Output of a DFT surrogate for possibly hypothetical materials (not calculations)

Calculations on a Cl dopant on an O site (Cl_O) in triclinic Be₄K₁₀O₉ (P1̄, triclinic) with ML-HSE06 (remark: further charges may be stable) yield a transition level above valence band (+1/0) of 3.8 eV.
With ML-r2SCAN+rVV10 with HSE06 band edges, we obtain for Te on Mg's site in Mg3ZnTe4 (I-42m) (remark: further charges may be stable) a transition level above valence band (+1/0) of 0.8 eV.
With ML-r2SCAN with HSE06 band edges, we obtain for a vanadium monovacancy (v_V) in rhombohedral O₄ScV (R3c, rhombohedral) (remark: further charges may be stable) a transition level above valence band (+1/0) of 2.0 eV.
Calculations on a Sb dopant on a Sn site (Sb_Sn) in trigonal S₂Sn (P3̄m1, trigonal) with ML-r2SCAN+rVV10 with HSE06 band edges (remark: further charges may be stable) yield a transition level above valence band (+1/0) of 1.5 eV.
Calculations on interstitial Ga in Ga2O3 (Pbcn) with ML-r2SCAN with HSE06 band edges (remark: further charges may be stable) yield a transition level above valence band (+1/0) of 4.4 eV.
With ML-r2SCAN with HSE06 band edges, we obtain for a Br dopant on an O site (Br_O) in huntite (C₄CaMg₃O₁₂) (remark: further charges may be stable) a transition level above valence band (+1/0) of 4.4 eV.
Calculations on a Ga dopant on a Zn site (Ga_Zn) in trirutile O₆Ta₂Zn with ML-HSE06 (remark: further charges may be stable) yield a transition level above valence band (+1/0) of 4.0 eV.
With ML-r2SCAN with HSE06 band edges, we obtain for interstitial N in CaLaZnNbN4 (I-4) (remark: further charges may be stable) a transition level above valence band (+1/0) of 1.0 eV.